Machine-learning estimates, not calculations

| Compound | Method | Remark | Work of separation [J/m²] |
|---|---|---|---|
| Im-3m Na(100) on I41/amd TaBO4(110) | ML-predicted r²SCAN+rVV10 | this method failed a lab check: work of separation | 0.83 |